trigonal Gd2PH2Br in P-3m1, trigonal
functional: ML-r2SCAN
basal-plane hole effective mass: 0.302 m_e

YInAg2Te4 in Pnma
functional: ML-r2SCAN+rVV10 shifted to the HSE06 gap
direct absorption coefficient at 589 nm: 8.0 per μm